## Rb8Ta6O19 [I4/m]
ML-DFT-r2SCAN results
static dielectric constant: 8.6

## CaCr9Ga6Pt5 [Cmcm]
ML-DFT-r2SCAN results
shear modulus: 58 GPa

## Sr4Ac3AlSe3O10 [P-1]
ML-DFT-r2SCAN results
hole mass: 1.56 m_e

## Cd0.4375Mg0.5625S0.4375Te0.5625–MgS0.3125Se0.1875Te0.5 heterointerface, (001) orientation, at the in-plane lattice constant of ZnTe
ML-HSE06 + spin-orbit coupling results
remark: this method failed a lab check
electron barrier from the first layer into the second: 0.57 eV

## Li4Pb [I4/m]
ML-DFT-r2SCAN results
estimated band gap: 0.00 eV

## Mo3Si(100) on a GeSe(100) substrate
ML-r2SCAN+rVV10 with HSE06 band edges results
remark: this method failed a lab check
electron barrier: 0.51 eV

## NiAs deposited on InGaAs2(001)
ML-DFT-r2SCAN results
interface energy: 0.92 J/m²

## Cs2InAs2S7 [C2/m]
ML-r2SCAN and r2SCAN+rVV10 results
static dielectric constant: 8.2

## amorphous SiO2/crystalline Be interface
ML-DFT-r2SCAN results
remark: a learned potential made the glass
unrelaxed work of separation: 1.13 J/m²

## KNb0.5Ta0.5O3–Sr0.5Pb0.5Zr0.5Sn0.5O3 heterointerface, (001) orientation, at the in-plane lattice constant of LaInO3
an ML model of a dielectric-dependent hybrid + spin-orbit coupling results
remark: this method failed a lab check
electron barrier from the first layer into the second: 1.83 eV

## CuTe2Cl [Pcca]
ML-DFT-r2SCAN results
hole mass: 1.47 m_e

## Te10PtRh [Pmmm]
ML-r2SCAN+rVV10 results
bulk modulus: 52 GPa

## C17H14P4Pd [P21]
ML-r2SCAN+rVV10 results
electron effective mass: 4.8 electron masses

## amorphous Sn0.9Er0.1O1.95 on GaN
ML-r2SCAN with hybrid band edges results
remark: a learned potential made the glass; this method failed a lab check; 4f levels left out
electron barrier: -1.05 eV

## Pd2ZrO6 [Cm]
ML-r2SCAN, quasi-harmonic to first order results
mean linear thermal expansion at 300 K by r2SCAN: 5.0 10⁻⁶/K

## Ca3Y2In2NiPd6 [P-1], (111) surface
ML-DFT-r2SCAN results
surface energy: 1.00 J/m²

## BaScPuO6 [P-31c]
ML-DFT-r2SCAN results
hole mass: 3.5 m_e

## amorphous 78.8SiO2·13.9P2O5·7.3B2O3
ML-r2SCAN with HSE06's shift results
remark: a learned potential made the glass; this method failed a lab check
estimated Tauc gap: 7.85 eV

## IrBe2H [P2/c], (100)-oriented surface
an ML model of the study of adsorption in HSE06 (starting from r2SCAN's structures) results
adsorption energy of H by HSE06: -0.23 eV

## NaSn3P3 [Pmc2_1]
ML-DFT-HSE06 results
electronic permittivity: 9.2

## amorphous La0.68Si0.32O1.291N0.246
ML-DFT-r2SCAN results
remark: a learned potential made the glass
estimated gap with tail states: 3.32 eV

## KNiF3(100) grown on NiGe(001)
ML-r2SCAN+rVV10 results
remark: this method failed a lab check
work of separation: 1.06 J/m²

## amorphous ZrO2/La3Ti interface
ML-DFT-r2SCAN results
remark: a learned potential made the glass; this method failed a lab check
effective work function: 3.58 eV

## amorphous Ge33Se67
an ML model of a learned potential results
density: 3.93 g/cm³